Learned estimates of DFT results for materials that may not exist (not first-principles results)

We ran ML-r2SCAN on amorphous Ge22S49Nb29 (remark: a learned potential made the glass) and found that its static dielectric constant is 16.9.
When Ta3Cr on amorphous ZrO2 with 7 O/nm² between them is calculated with ML-r2SCAN (remark: a learned potential made the glass), the unrelaxed work of separation is 3.08 J/m².
We ran ML-RPBE on the (011) face of Cs₂TiTeSe₂ (space group Cmcm) and found that its adsorption energy of H by RPBE is 0.54 eV.
When a crystalline Ti₃HfN₄ gate electrode on a-HfSiO₄, with 7 interfacial O atoms per nm² is calculated with ML-r2SCAN (remark: a learned potential made the glass; this method failed a lab check), the effective work function is 5.61 eV.
When Li3BiAs6Se12 (space group P-3) is calculated with ML-r²SCAN and r²SCAN+rVV10, the electronic permittivity is 9.4.
When Na2KGaAs2 (space group Cmce) (at 300 K) is calculated with ML-r2SCAN, the isotopically pure lattice thermal conductivity is 1.42 W/(m K).
We ran ML-r²SCAN with HSE06's shift on glassy Y₀.₇₉La₀.₂₁O₁.₅ (remark: a learned potential made the glass; this method failed a lab check) and found that its predicted Tauc gap is 5.16 eV.
When amorphous As80Y10Ta10 oxide is calculated with ML-r2SCAN (remark: a learned potential made the glass), the formation energy is -2.12 eV/atom.
When P4/mmm K2PdCl4(111) on P3221 SiO2(01-11) is calculated with ML-r²SCAN+rVV10 (remark: this method failed a lab check), the work of separation is 0.68 J/m².
We ran ML-r²SCAN+rVV10 on Ta₄AlC₃ (0001) with a Pd (111) overlayer (remark: this method failed a lab check) and found that its work of separation is 5.48 J/m².
When Ir dissolved in Ti at 850 K is calculated with ML-r2SCAN, the free energy of segregation to grain boundaries is -0.53 eV.
When palladium zirconium telluride (Pd₂Zr₄Te₁₃) (space group C2/m) is calculated with ML-r²SCAN+rVV10, the shear modulus is 15.7 GPa.
When Ca/Ni site exchange in calcium nickel phosphide (CaNi₂P₄) (space group Fddd) (charge: 0) is calculated with ML-r2SCAN, the energy to exchange two nearby atoms is 3.72 eV.
We ran ML-r²SCAN+rVV10 on CaZn₂P₂ (0001) with a MgPd (111) overlayer (remark: this method failed a lab check) and found that its work of separation is 1.80 J/m².
We ran ML-r2SCAN on the (110) face of Ba₁₆O₁₅Se (space group Im3̄m) and found that its surface energy is 0.51 J/m2.
When the PtTe₂/HfSe₂ monolayer contact is calculated with ML-r²SCAN+rVV10, the unrelaxed work of separation is 0.26 J/m².
We ran ML-r²SCAN+rVV10 on the Bi (0001)–cubic perovskite-structured KTaO₃ (110) interface (remark: this method failed a lab check) and found that its work of separation is 0.30 J/m².
When Mg₁₁Zn₃In₄Mo₁₂N₂₈ (space group Pmm2) is calculated with ML-PBEsol, the bulk modulus is 225 GPa.
When a dilute Sc impurity in body-centered tetragonal In is calculated with ML-r2SCAN, the heat of solution from its element is -0.90 eV.
We ran ML-DD-RSH-CAM on a Vac_P center in ZnGeP₂ (space group I4̄2d) (remark: further charges may be stable) and found that its transition level above valence band (+1/0) is 0.54 eV.
When TiO (001)/BeTe (110) is calculated with ML-r²SCAN+rVV10 with HSE06 band edges (remark: this method failed a lab check), the electron barrier is 1.10 eV.
When the Cu (111)–TiO₂ (001) (anatase type) interface is calculated with ML-r²SCAN+rVV10 (remark: this method failed a lab check), the work of separation is 1.03 J/m².
We ran ML-r²SCAN+rVV10 on Au and Hf on each other's sites in BiAuHfTe4 (space group Cm) (charge: 0) and found that its energy to exchange two nearby atoms is 1.30 eV.
We ran ML-r²SCAN+rVV10 on glassy Zn₀.₉₃Lu₀.₀₃Si₀.₀₄O₁.₀₅ (remark: a learned potential made the glass) and found that its formation energy is -1.70 eV/atom.
When glassy bismuth aluminum zirconium oxynitride (Al/(Bi+Al+Zr) = 0.33, Zr/(Bi+Al+Zr) = 0.09, N/(N+O) = 0.94) is calculated with ML-r²SCAN+rVV10 (remark: a learned potential made the glass), the formation energy is -0.74 eV/atom.
When a Sᵢ center in gallium niobium sulfide (GaNbS₄) (space group C2/m) (in the growth that favours it most) is calculated with ML-r²SCAN with HSE06 band edges (remark: further charges may be stable), the formation energy with Fermi level in mid gap is 0.76 eV.
We ran ML-r²SCAN with HSE06 band edges on a B_Sn center in strontium magnesium tin oxide (Sr₂₃MgSn₄O₃₂) (space group Cmmm) (remark: further charges may be stable) and found that its transition level above valence band (0/-1) is 1.63 eV.
We ran ML-RPBE on the (120) face of scandium zinc cadmium sulfide (Sc₂Zn₃CdS₇) (space group Pmn2₁) and found that its adsorption energy of H by RPBE is 0.93 eV.
We ran ML-r²SCAN+rVV10 with HSE06 band edges on AgInS₂ (110) grown on HfS₂ (0001) and found that its valence offset (film less substrate) is 0.62 eV.
When Ba₆TiAs₄O₂₀ (space group C2) is calculated with ML-HSE06, the predicted band gap is 4.66 eV.
We ran ML-r2SCAN on Ca₃Y₂Zn₂Pb₃C₆O₂₃ (space group R3̄) and found that its mean lattice thermal conductivity with one isotope of each element at 300 K by the Boltzmann equation in r2SCAN is 1.09 W/(m K).
We ran ML-r²SCAN+rVV10 on glassy Ga₀.₀₇P₀.₁₉Te₀.₄₉Se₀.₂₅ (remark: a learned potential made the glass) and found that its Young's modulus is 19.4 GPa.